formula & space group & method & average interband ε₂ between 800 and 2500 nm \\
\hline
Ga4PdPt3Y2 & P-4m2, #115 & ML-DFT (r2SCAN) & 43.5 \\
Y2RhGa3Al4 & P-4m2 & ML-DFT (r2SCAN) & 37.2 \\